* PtFeTaO6 (P-1): ML-r2SCAN electron Frohlich coupling 1.82
* In₄Sn₃O₁₂ (P1̄): ML-r2SCAN electron Frohlich coupling 1.14
* NaCaBe₂(SbO₃)₂F (Cc): ML-r2SCAN electron Frohlich coupling 3.13
* LiTaF₆ (R3̄): ML-r2SCAN electron Frohlich coupling 18.4